Machine-learning estimates, not calculations

Mg$_2$V$_2$O$_7$ (001)/YN (100) was studied in ML-predicted r²SCAN+rVV10, where its ideal work of separation equals 1.49 J/m^2. Within ML-predicted r²SCAN+rVV10, BaS (100)/RbO (001) is found to have an ideal work of separation of 0.19 J/m^2. ThNi$_2$ (10$\bar{1}$1)/ZrGe$_2$ (001) was studied in ML-predicted r²SCAN+rVV10, where its ideal work of separation equals 2.6 J/m^2. Ni$_3$Sn$_4$ (100)/Pd$_4$S (110) was studied in ML-predicted r²SCAN+rVV10, where its ideal work of separation equals 3.17 J/m^2. Within ML-predicted r²SCAN+rVV10, V$_2$C (010)/V$_3$Sb (110) is found to have an ideal work of separation of 6.15 J/m^2. Fm-3m LaH2(111) on P-3m1 NiTe2(0001) was studied in ML-predicted r²SCAN+rVV10, where its ideal work of separation equals 1.97 J/m^2. β-Co (100)/CdTe (100) was studied in ML-predicted r²SCAN+rVV10 (remark: this method failed a lab check: work of separation), where its ideal work of separation equals 1.71 J/m^2. Ag (110)/BiSe$_2$ (100) was studied in ML-predicted r²SCAN+rVV10 (remark: this method failed a lab check: work of separation), where its ideal work of separation equals 1.15 J/m^2. Within ML-predicted r²SCAN+rVV10, Ag$_3$Sn (001)/ZrSi$_2$ (001) is found to have an ideal work of separation of 1.7 J/m^2. Within ML-predicted r²SCAN+rVV10, WTe$_2$ (001)/ThSe (100) is found to have an ideal work of separation of 0.71 J/m^2. Within ML-predicted r²SCAN+rVV10, Ge (110)/SrSe (100) is found to have an ideal work of separation of 0.48 J/m^2. Within ML-predicted r²SCAN+rVV10, Ir (110)/Au (111) is found to have an ideal work of separation of 3.25 J/m^2. Nb$_3$Si (100)/Cu (110) was studied in ML-predicted r²SCAN+rVV10, where its ideal work of separation equals 3.69 J/m^2. Within ML-predicted r²SCAN+rVV10, RbTmS$_2$ (10$\bar{1}$4)/SrMg$_2$As$_2$ (0001) is found to have an ideal work of separation of 0.78 J/m^2. NbP (103)/SrCaSn (100) was studied in ML-predicted r²SCAN+rVV10 (remark: this method failed a lab check: work of separation), where its ideal work of separation equals 1.32 J/m^2. Within ML-predicted r²SCAN+rVV10, Ca (110)/CuAu$_3$ (110) is found to have an ideal work of separation of 3.44 J/m^2. NbIr (100)/tetragonal PbTiO$_3$ (100) was studied in ML-predicted r²SCAN+rVV10 (remark: this method failed a lab check: work of separation), where its ideal work of separation equals 2.81 J/m^2. CaWO$_4$ (112)/CaCN$_2$ (11$\bar{2}$0) was studied in ML-predicted r²SCAN+rVV10, where its ideal work of separation equals 0.77 J/m^2. Within ML-predicted r²SCAN+rVV10, the CdF$_2$ (110)/CuPd (110) interface (remark: this method failed a lab check: a work of adhesion's change between two substrates) is found to have an ideal work of separation of 1.2 J/m^2. Within ML-predicted r²SCAN+rVV10, I4/mmm TiAl3(112) on P63/m Nb3Se4(10-10) is found to have an ideal work of separation of 1.62 J/m^2. Within ML-predicted r²SCAN+rVV10, Fm-3m Rb2Se(110) on P63/mmc YSF(10-10) is found to have an ideal work of separation of 0.63 J/m^2. YGe$_3$ (010)/Bi$_4$Te$_3$ (10$\bar{1}$1) was studied in ML-predicted r²SCAN+rVV10 (remark: this method failed a lab check: work of separation), where its ideal work of separation equals 1.64 J/m^2. CuSe$_2$ (101)/Ti$_2$GaN (10$\bar{1}$1) was studied in ML-predicted r²SCAN+rVV10, where its ideal work of separation equals 2.83 J/m^2. Within ML-predicted r²SCAN+rVV10, HfTe$_3$ (001)/Ti$_3$AlN (100) is found to have an ideal work of separation of 1.5 J/m^2.